At the ML-r2SCAN meta-GGA level, Cr in dilute solid solution in elemental ruthenium (Ru) (No. 194) shows a ΔH_sol (elemental solute reference) of 0.19 eV.
According to ML-r2SCAN meta-GGA, Bi in dilute solid solution in zinc metal (Zn) (No. 229) has a ΔH_sol (elemental solute reference) of 1.48 eV.
According to ML-r2SCAN meta-GGA, Ga in dilute solid solution in indium metal (In) (No. 139) has a ΔH_sol (elemental solute reference) of 0.41 eV.
According to ML-r2SCAN meta-GGA, In in dilute solid solution in fcc metallic silver has a ΔH_sol (elemental solute reference) of -0.28 eV.
At the ML-r2SCAN meta-GGA level, Cu in dilute solid solution in elemental tin (Sn) (No. 141) shows a ΔH_sol (elemental solute reference) of 0.75 eV.
At the ML-r2SCAN meta-GGA level, Ba in dilute solid solution in ω-hafnium metal shows a ΔH_sol (elemental solute reference) of 3.09 eV.
At the ML-r2SCAN meta-GGA level, a dilute Pt solute in Si (I41/amd) shows a ΔH_sol (elemental solute reference) of -0.87 eV.
According to ML-r2SCAN meta-GGA, a dilute Mo solute in Sr (I4/mmm) has a ΔH_sol (elemental solute reference) of 2.11 eV.